# ML estimates for possibly hypothetical materials

monolayer SnS2 on TiSe2 by ML-r²SCAN+rVV10 => unrelaxed work of separation 0.2 J/m²
HfZrSnO6(110) slab in P4_2nm by an ML model of the study of adsorption in HSE06+D4 (starting from r²SCAN's structures) => adsorption energy of CO by HSE06+D4 -0.9 eV
P3N3Br3F3(1-10) slab in P1 by ML-r²SCAN+rVV10 => surface energy 0.1 J/m²
Ti3ReO in Cmcm, interchange of one Re atom and one Ti atom, charge: 0 by ML-r²SCAN => energy to exchange two nearby atoms 2.4 eV
InGaAs (In fraction 0.9375)/InGaP (In fraction 0.9375) heterojunction on a (001) GaSb substrate by ML-HSE06+SOC (remark: this method failed a lab check) => hole barrier from the first layer into the second 0.2 eV
AcCo3(101) slab in Pnma by ML-r²SCAN+rVV10 => work function 2.5 eV
Sr4TeO3 in C2/m by ML-r²SCAN+rVV10 => formation energy -2.7 eV per atom
Ni4Si in Cmmm by ML-r²SCAN => formation energy -0.3 eV per atom
Y3Ga5O12 garnet, gallium-site magnesium (Mg_Ga) by ML-HSE06 (remark: further charges may be stable) => transition level above valence band (0/-1) 0.7 eV
amorphous lead-tellurium-selenium (51 at.% Pb, 46 at.% Te and 3 at.% Se) by ML-r²SCAN with HSE06's shift (remark: a learned potential made the glass; this method failed a lab check) => estimated Tauc gap 0.9 eV
NiF2 in P4_2/mnm, fluorine monovacancy (V_F) by ML-HSE06 (remark: further charges may be stable) => transition level above valence band (+1/0) 3.4 eV
Pt in Fm-3m, dilute Si impurity by ML-r²SCAN => heat of solution from its element -1.4 eV